Surrogate-model predictions for real and hypothetical materials (not simulated directly).

Sc5Sn3 on N-terminated diamond(001); ML-DFT-r2SCAN; interface energy 1.25 J/m²
SbTeS glass (atomic ratio Sb:Te:S = 16:14:70); ML-DFT-HSE06 (remark: a learned potential made the glass); estimated gap without tail states 1.74 eV